Estimated by a model fitted to DFT

crystal, system, method, remark, result
4H-SiC, Sb occupying one C site paired with a single H interstitial at nearest-neighbour distance, surrogate HSE06, shallow levels aren't counted, energy of the +2/0 transition below the conduction band bottom 1.85 eV
HfO2, "substitutional Fe on the Hf sublattice diffusing with a Hf vacancy with charge 0, polar orthorhombic", ML-r2SCAN, -, migration energy 2.66 eV